# ML estimates for known or invented materials (not calculations)

Fe (110) [Im-3m] on a SrS (100) [Fm-3m] substrate by ML-r2SCAN+rVV10 with HSE06 band edges (remark: this method failed a lab check) -> Schottky barrier Φn 0.5 eV
Y3Ge4 (001) [Cmcm] on an InGaN2 (010) [Pmc21] [wurtzite (10-10)] substrate by ML-r2SCAN+rVV10 with HSE06 band edges (remark: this method failed a lab check) -> Schottky barrier Φn -0.1 eV
BaAg5 (0001) [P6/mmm] on a HgF2 (111) [Fm-3m] substrate by ML-r2SCAN+rVV10 with HSE06 band edges (remark: this method failed a lab check) -> Schottky barrier Φn -0.2 eV
ZrRu (100) [Pm-3m] on a FeS2 (100) [Pa-3] substrate by ML-r2SCAN+rVV10 with HSE06 band edges (remark: this method failed a lab check) -> Schottky barrier Φn 0.4 eV
PtGe (001) [Pnma] on an AlSb (110) [F-43m] substrate by ML-r2SCAN+rVV10 with HSE06 band edges (remark: this method failed a lab check) -> Schottky barrier Φn 1.1 eV
Fm-3m TbTe(100) on P63/mmc SrCuAs(0001), fit 2 by ML-r2SCAN+rVV10 with HSE06 band edges (remark: this method failed a lab check; 4f levels left out) -> Schottky barrier Φn 0.8 eV
MoO2 (10-1) [P21/c] on a ZrO2 (101) [P42/nmc] substrate by ML-r2SCAN+rVV10 with HSE06 band edges (remark: this method failed a lab check) -> Schottky barrier Φn 2.2 eV
Ta (100) [Im-3m] on a Ca3AsSb (100) [Pm-3m] substrate by ML-r2SCAN+rVV10 with HSE06 band edges (remark: this method failed a lab check) -> Schottky barrier Φn 0.4 eV
PtSe2 (0001) [P-3m1] on a CoAl2O4 (110) [Fd-3m] substrate by ML-r2SCAN+rVV10 with HSE06 band edges (remark: this method failed a lab check) -> Schottky barrier Φn 2.9 eV
NbIr3 (110) [Pm-3m] on a 4H SiC (11-20) substrate by ML-r2SCAN+rVV10 with HSE06 band edges (remark: this method failed a lab check) -> Schottky barrier Φn 1.8 eV
Hf2S (0001) [P63/mmc] on an As2Te3 (001) [C2/m] substrate by ML-r2SCAN+rVV10 with HSE06 band edges (remark: this method failed a lab check) -> Schottky barrier Φn 0.1 eV
HfTe2 (0001) [P-3m1] on a B4C (010) [Cm] substrate by ML-r2SCAN+rVV10 with HSE06 band edges (remark: this method failed a lab check) -> Schottky barrier Φn 2.4 eV
TiAl3 (101) [I4/mmm] on a MgGeP2 (001) [I-42d] substrate by ML-r2SCAN+rVV10 with HSE06 band edges (remark: this method failed a lab check) -> Schottky barrier Φn 1.1 eV
Au (100) [Fm-3m] on a KAlF4 (001) [P4/mbm] substrate by ML-r2SCAN+rVV10 with HSE06 band edges (remark: this method failed a lab check) -> Schottky barrier Φn 5.6 eV
LaSn3 (110) [Pm-3m] on a PbS (100) [Fm-3m] substrate by ML-r2SCAN+rVV10 with HSE06 band edges (remark: this method failed a lab check) -> Schottky barrier Φn -0.4 eV
Ti2AlC (0001) [P63/mmc] on a K2S (111) [Fm-3m] substrate by ML-r2SCAN+rVV10 with HSE06 band edges (remark: this method failed a lab check) -> Schottky barrier Φn 0.4 eV
ScNi2 (111) [Fd-3m] on a RbDyS2 (10-14) [R-3m] substrate by ML-r2SCAN+rVV10 with HSE06 band edges (remark: this method failed a lab check; 4f levels left out) -> Schottky barrier Φn 0.4 eV
Yb3Si5 (10-10) [P-62m] on a LaGaO3 (100) [Pnma] substrate by ML-r2SCAN+rVV10 with HSE06 band edges (remark: this method failed a lab check) -> Schottky barrier Φn 1.6 eV
RuAl (100) [Pm-3m] on a CdSe (11-20) [P63mc] substrate by ML-r2SCAN+rVV10 with HSE06 band edges (remark: this method failed a lab check) -> Schottky barrier Φn -0.1 eV
ScSe (100) [Fm-3m] on a GeTe (100) [Fm-3m] substrate by ML-r2SCAN+rVV10 with HSE06 band edges (remark: this method failed a lab check) -> Schottky barrier Φn 0.0 eV
LaMg (110) [Pm-3m] on a CeO2 (111) [Fm-3m] substrate by ML-r2SCAN+rVV10 with HSE06 band edges (remark: this method failed a lab check) -> Schottky barrier Φn 0.7 eV
Pm-3m ScPt(110) on P-43m Cu3VS4(110) by ML-r2SCAN+rVV10 with HSE06 band edges (remark: this method failed a lab check) -> Schottky barrier Φn 0.5 eV
TbZn (111) [Pm-3m] on a CaF2 (111) [Fm-3m] substrate by ML-r2SCAN+rVV10 with HSE06 band edges (remark: this method failed a lab check; 4f levels left out) -> Schottky barrier Φn 1.9 eV
Au (111) [Fm-3m] on a La3TaO7 (001) [Cmcm] substrate by ML-r2SCAN+rVV10 with HSE06 band edges (remark: this method failed a lab check) -> Schottky barrier Φn 2.8 eV